TiN(110)/SnS$_{2}$ monolayer junction by ML-r2SCAN+rVV10 → unrelaxed W$_{sep}$ 4.4 J m⁻²
Cr$_{2}$InSi$_{3}$ in P4mm by ML-r²SCAN → enthalpy of formation 0.0 eV per atom